# ML estimates for known or invented materials

We ran ML-r2SCAN on YAlSi2 (P-3m1) and found that its vibrational energy at 0 K is 44 meV per atom.

When Cu₂MnS₂Se₂Sn (C2) is calculated with ML-r2SCAN, the vibrational energy at 0 K is 31 meV per atom.

We ran ML-r2SCAN on BaO₉PbSi₃ (P6̄c2) and found that its vibrational energy at 0 K is 85 meV per atom.

We ran ML-r2SCAN on Mg5Ag6Pb4O20 (P21) and found that its vibrational energy at 0 K is 60 meV per atom.

We ran ML-r2SCAN+rVV10 on LiPaRb₂Te₄ (P2/m) and found that its vibrational energy at 0 K is 18 meV per atom.

When BCs₂KP₂ (C2/m) is calculated with ML-r2SCAN+rVV10, the vibrational energy at 0 K is 36 meV per atom.

When BiBrO₂ (P2₁/m) is calculated with ML-r2SCAN+rVV10, the vibrational energy at 0 K is 46 meV per atom.

When S₅Sr₆Te (C2/m) is calculated with ML-r2SCAN+rVV10, the vibrational energy at 0 K is 28 meV per atom.

When AcAt3 (P63/m) is calculated with ML-r2SCAN+rVV10, the vibrational energy at 0 K is 12 meV per atom.

When Ge₂S₁₀Se₈Si₁₁ (Cm) is calculated with ML-r2SCAN+rVV10, the vibrational energy at 0 K is 47 meV per atom.

We ran ML-r2SCAN on Cu₄Ga₃Si₄ (Immm) and found that its vibrational energy at 0 K is 35 meV per atom.

When Pb₄S₅Sr (R3̄m) is calculated with ML-r2SCAN+rVV10, the vibrational energy at 0 K is 23 meV per atom.

When Li2Mn9Cr2Se16 (I4/mmm) is calculated with ML-r2SCAN, the vibrational energy at 0 K is 28 meV per atom.

When CsSiF5 (P21/c) is calculated with ML-r2SCAN, the vibrational energy at 0 K is 64 meV per atom.

When Fe3Mo12Ru9C4 (Fd-3m) is calculated with ML-r2SCAN, the vibrational energy at 0 K is 44 meV per atom.

When BaLa₂O₁₀Si₃ (P2₁/m) is calculated with ML-r2SCAN, the vibrational energy at 0 K is 78 meV per atom.

We ran ML-r2SCAN on Cs2ScPuO6 (Fm-3m) and found that its vibrational energy at 0 K is 51 meV per atom.

We ran ML-r2SCAN on NaO₄SbSr (P1) and found that its vibrational energy at 0 K is 59 meV per atom.

We ran ML-r2SCAN+rVV10 on calcium subnitride (R3̄m) and found that its vibrational energy at 0 K is 47 meV per atom.

When Al₂Be₃Te₆ (R3) is calculated with ML-r2SCAN+rVV10, the vibrational energy at 0 K is 42 meV per atom.

When AuBO₇Si₂ (I4₁/a) is calculated with ML-r2SCAN, the vibrational energy at 0 K is 102 meV per atom.

When ordered Hg₀.₇₅Zn₀.₂₅Te (P4̄3m) is calculated with ML-r2SCAN+rVV10, the vibrational energy at 0 K is 17 meV per atom.

We ran ML-r2SCAN+rVV10 on ordered Rb₀.₅K₀.₅PbSb (P3m1) and found that its vibrational energy at 0 K is 15 meV per atom.

We ran ML-r2SCAN on CoMg₃ (P6̄m2) and found that its vibrational energy at 0 K is 37 meV per atom.

We ran ML-r2SCAN+rVV10 on Cs₂GaKP₂ (Ibam) and found that its vibrational energy at 0 K is 25 meV per atom.

We ran ML-r2SCAN on Y2NAt3 (Pbcn) and found that its vibrational energy at 0 K is 29 meV per atom.

When BeNiO₇P₂ (C2) is calculated with ML-r2SCAN+U, the vibrational energy at 0 K is 101 meV per atom.

When In₂₁Li₂S₄₃Y₇ (Cmcm) is calculated with ML-r2SCAN+rVV10, the vibrational energy at 0 K is 36 meV per atom.

We ran ML-r2SCAN on Li3Al6Cd3SnBi3S20 (P3m1) and found that its vibrational energy at 0 K is 42 meV per atom.

When strontium zincate (P3₁21) is calculated with ML-r2SCAN, the vibrational energy at 0 K is 50 meV per atom.

We ran ML-r2SCAN+rVV10 on CsPaRb₂Te₄ (P2/m) and found that its vibrational energy at 0 K is 15 meV per atom.

We ran ML-r2SCAN on AlLi₄O₆Ru (C2) and found that its vibrational energy at 0 K is 75 meV per atom.